Estimates, from a fitted model

For each compound: ML-estimated heat of formation [eV/atom]; ML-estimated modulus of compression [GPa]; ML-estimated melting point [K]
LiBrO3, -0.74, 30.4, 567
CsBrCl4, -0.9, 8.5, 377
Cs2PrHg2SeF7, -2.6, 34.5, 959
Bi2Os, 0.20, 94, 1155
terbium diantimonide, -0.9, 63, 1548
Nd2EuBI2O5, -3.0, 63, 1635
Cr0.91V0.09O2, -2.2, 219, 1777
Na2Mg2TaCl11, -1.9, 17.1, 717
La2.2Cd0.8Se4, -1.9, 63, 1691
NaSi3Br13, -1.1, 9.2, 355
PdBr4, -0.26, 14.6, 423
Nb3CoAg5O11, -1.7, 118, 1272
EuHf2O6, -3.7, 170, 2445
C6Br4S2 (P21/c, No. 14), 0.16, 10.5, 570
MgSnF4, -3.0, 34.4, 773
NCl3 (Cmmm), 0.09, 6.9, 192
Ba4Ti1.4Pd1.6O10, -2.6, 109, 1769
NdNO3, -2.0, 73, 1151
KCuS2, -0.70, 24.7, 810
AsIr2, -0.15, 250, 1836
Hg2CN2Br2, 0.00, 22.6, 527
CsH3F4 (R-3c, No. 167), -2.0, 11.0, 318
cadmium tellurate, -1.3, 119, 1353
TbAgF4, -3.3, 87, 1157